# ML estimates for materials that may not exist

crystal & space group & functional & electron-phonon resistivity at 300 K [μΩ cm] \\
\hline
RuSb$_{4}$Y$_{3}$ & Pmc2$_{1}$ & ML-r²SCAN & 79 \\
Co$_{3}$Ge & Pm$\bar{3}$m & ML-r²SCAN & 19.6 \\
Ga$_{16}$Ni$_{7}$Ti$_{6}$ & Fm$\bar{3}$m & ML-r²SCAN & 84 \\
Al$_{8}$CaCr$_{4}$Cu$_{3}$Sc$_{4}$Y & Pmmm & ML-r²SCAN & 68 \\
C$_{8}$Nb$_{3}$Sc$_{6}$ & Pmmm & ML-r²SCAN & 54 \\
Sr8ZnSiIr2Pd & C2/c & ML-r²SCAN & 95 \\
Sn$_{3}$V$_{5}$ & F$\bar{4}$3m & ML-r²SCAN & 190 \\
TiVCu6Ag4SbSe13 & Cm & ML-r²SCAN & 144 \\